A fitted model's guesses for possibly hypothetical materials:

With ML-PBE0, we obtain for NbTaSnO6 [No. 163] (remark: without LO-TO splitting) a highest zone-center phonon of 779 cm-1.
With ML-r2SCAN+U, we obtain for Cr4Sr3Ba9C8O36 [No. 12] (remark: without LO-TO splitting) a highest zone-center phonon of 1481 cm-1.
With ML-r2SCAN+rVV10 with HSE06 band edges, we obtain for Ni3Sn4 (100) (C2/m)/MgGeP2 (110) (I-42d) (remark: this method failed a lab check) an electron barrier of 1.06 eV.
Calculations on ZrO2 (110) (P2_1/c) with a Cu3Al (001) (Pmmn) overlayer with ML-r2SCAN+rVV10 (remark: this method failed a lab check) yield a work of separation of 1.33 J/m².